Machine-learning estimates, not calculations

WS2(0001) (P6_3/mmc)/CdS(100) (F-43m) interface by ML-predicted r²SCAN+rVV10 => work of separation 0.29 J/m^2
P6/mmm LaGa2(0001) on P-3m1 MgBr2(0001) by ML-predicted r²SCAN+rVV10 (remark: this method failed a lab check: work of separation) => work of separation 0.56 J/m^2
Ti2GaN(0001) (P6_3/mmc)/Sc5Ge3(0001) (P6_3/mcm) interface by ML-predicted r²SCAN+rVV10 => work of separation 3.56 J/m^2
Pm-3m RbCaF3(110) on P63mc BeO(10-10) by ML-predicted r²SCAN+rVV10 => work of separation 0.93 J/m^2
Zr(0001) on TaN-ended Ta2N(−12−11) (ε-Fe2N structure) by ML-predicted r²SCAN+rVV10 (remark: this method has passed no lab check, and failed one on pairs that react) => work of separation 4.41 J/m^2
NbP(101) (I4_1md)/As2Te3(100) (C2/m) interface by ML-predicted r²SCAN+rVV10 (remark: this method failed a lab check: work of separation) => work of separation 0.83 J/m^2
YAg(110) (Pm-3m)/Mo3Ge(110) (Pm-3n) interface by ML-predicted r²SCAN+rVV10 => work of separation 3.2 J/m^2
MoSi2(101) (I4/mmm)/TbZn(110) (Pm-3m) interface by ML-predicted r²SCAN+rVV10 => work of separation 3.06 J/m^2